Properties predicted by machine learning (not simulated directly).

crystal & theory & remark & result \\
\hline
a-SiO$_2$/a-HfO$_2$ heterostructure with a ternary oxide interlayer of 50 cation% In and 50 cation% Mo & ML-r²SCAN & a learned potential made the glass; this method failed a lab check; the HfO2 is largely crystalline & threshold shift -0.205 V \\
Im-3m W(110) on Fm-3m MgO(100) & ML-r2SCAN+rVV10 with HSE06 band edges & this method failed a lab check & electron barrier 3.21 eV \\